To the reader: each result here is what a machine-learned model estimates the named functional would give, not a calculation or measurement. Some random noise has been added.

According to estimated r2SCAN, the segregation energy for substitutional B placed at the amorphous Y0.8Sr0.2O1.4-on-Si(001) interface (remark: an idealized interface; a learned potential made the glass) equals -0.5 eV.
Property: relaxed separation work (lower of the values for leaving the impurity on the film or on the substrate); system: a film of V(110) on bixbyite-type Y2O3(110) with Mn at 0.17 monolayer coverage at the interface (remark: this method failed a lab check: a work of adhesion's change between two substrates); estimated r2SCAN+rVV10 value: 2.31 J/m².
For the 1NN complex of substitutional Se with the O interstitial in Ge, the estimated HSE06 defect-pair binding energy (all species neutral, positive for attraction) is 0.8 eV.
For a single C interstitial at the boundary between Si(110) and a film of Nb (remark: an idealized interface), estimated r2SCAN gives the energy of segregation (dopant at the optimal interface site minus dopant in the semiconductor) as -1.0 eV.
With estimated HSE06, the pair binding strength (energy by which the neutral pair lies below its separate neutral constituents) for the nearest-neighbour pair of an interstitial Hf atom and the Mn interstitial in zinc-blende BAs is about 1.2 eV.
Q: What is the estimated r2SCAN best-site segregation energy (interface minus semiconductor interior) for an interface between Ta (bcc) and Si(001) containing C on a host lattice site (remark: an idealized interface)? A: -1.2 eV.
As for a pair of adjacent defects in zinc-blende BAs comprising Cr at an interstitial site and Cu on the B sublattice, the neutral-state binding energy with estimated HSE06 comes out at 2.5 eV.
The estimated r2SCAN data give the segregation energy per atom (most stable interface position minus a position inside the semiconductor) for a substitutional As atom in the interfacial region of MgPd/Si(111) (remark: an idealized interface) as -0.90 eV.
As for a single O interstitial held at a single SV defect in silicon, the interstitial detachment energy (cost of moving the added interstitial far from the cluster, all species neutral) with estimated HSE06 comes out at 2.5 eV.
The value we adopt for the estimated HSE06 defect binding energy (pair and separate parts all uncharged, positive means bound) of a pair of adjacent defects in monolayer MoSe2 comprising the Mo monovacancy and Br on the Se sublattice is about 2.44 eV.
